Estimated by a model fitted to DFT

| formula | theory | remark | work of interfacial separation [J/m²] |
|---|---|---|---|
| hexagonal Hf(0001) on a hexagonal Zr5Ge3(10-10) substrate | estimated r2SCAN+rVV10 | - | 3.71 |
| bcc Mo(100) on a tetragonal WSi2(101) substrate | estimated r2SCAN+rVV10 | - | 4.55 |
| I4/mcm Hf2Ge(211) on P4/mmm FePt(101) | estimated r2SCAN+rVV10 | - | 3.62 |
| P6422 TaSi2(10-11) on Cmcm TlI(010) | estimated r2SCAN+rVV10 | this method failed a lab check: work of separation | 0.6 |
| P42/mnm MoO2(101) on R-3m Bi4Se3(0001) | estimated r2SCAN+rVV10 | - | 0.74 |
| trigonal Co2AlSi2(01-11) on a B2 TiRe(111) substrate | estimated r2SCAN+rVV10 | - | 4.63 |
| hexagonal Ta2AlC(0001) on a cubic Laves phase PrPt2(111) substrate | estimated r2SCAN+rVV10 | - | 3.96 |
| hexagonal SrAg5(10-10) on a tetragonal BaHI(001) substrate | estimated r2SCAN+rVV10 | this method failed a lab check: work of separation | 0.37 |